# Machine-learning estimates (not calculations)

Q: What does ML-r2SCAN+rVV10 shifted to the HSE06 gap give for Sr5Te8Zn3 in No. 166?
A: The birefringence at 589 nm is 0.046.

Task: estimate the ML-r2SCAN+U result for CdCu2O5 in No. 2.
Answer: estimated least direct gap slope with log volume 0.88 eV

Task: estimate the ML-r2SCAN+rVV10 result for O4P2Sr in No. 1.
Answer: isochoric specific heat at 298 K 0.587 J/(g K)

Task: estimate the ML-r²SCAN result for AuBa8Co2Pt in No. 10.
Answer: universal anisotropy index 0.75